Surrogate-model predictions

Hf5Ge3(0001) [P6_3/mcm] deposited on Al(110) [Fm-3m] by ML-r2SCAN+rVV10 → work of separation 3.1 J/m2
Cmcm HfGe2(001) on Pm-3m LiTl(100) by ML-r2SCAN+rVV10 → work of separation 1.5 J/m2